* IrOs on amorphous HfSiO4: ML-r2SCAN (remark: a learned potential made the glass) unrelaxed work of adhesion 1.04 J/m2
* interface between Ga$_3$Hf and amorphous Al$_2$O$_3$: ML-r2SCAN (remark: a learned potential made the glass) unrelaxed work of adhesion 0.84 J/m2
* crystalline NbN on amorphous SiO2: ML-r2SCAN (remark: a learned potential made the glass) unrelaxed work of adhesion 1.10 J/m2
* IrAu on amorphous Al2O3: ML-r2SCAN (remark: a learned potential made the glass) unrelaxed work of adhesion 0.61 J/m2
* interface between Nb$_3$Cu and amorphous ZrO$_2$: ML-r2SCAN (remark: a learned potential made the glass) unrelaxed work of adhesion 2.86 J/m2
* interface between NbTa and amorphous HfO$_2$: ML-r2SCAN (remark: a learned potential made the glass) unrelaxed work of adhesion 3.24 J/m2
* interface between Ta$_3$La and amorphous Al$_2$O$_3$: ML-r2SCAN (remark: a learned potential made the glass) unrelaxed work of adhesion 2.34 J/m2
* interface between Ta$_3$Ca and amorphous HfO$_2$, with 4.5 interfacial O atoms per nm²: ML-r2SCAN (remark: a learned potential made the glass) unrelaxed work of adhesion 2.96 J/m2